Learned estimates of DFT results (not simulated directly)

Q: What does ML-r2SCAN meta-GGA give for the interface between VRh3 and AlGaN2(000-1)?
A: The interfacial energy per unit area (γ_int) is 1.80 J/m2.